Neural-network predictions for materials that may not exist.

Crystal; Space group; Theory; Workfunction [eV]
Ni9CoLa2(011); Immm, orthorhombic; ML-DFT-r2SCAN; 3.26
Cr3Ni2(0001); R-3m, rhombohedral; ML-DFT-r2SCAN; 4.39